Properties predicted by machine learning for real and hypothetical materials (not first-principles results)

We ran ML-r²SCAN+rVV10 on KNdS2(10-14) (R-3m) on PbSe(111) (Fm-3m) (remark: this method failed a lab check) and found that its work of interfacial separation is 0.4 J/m².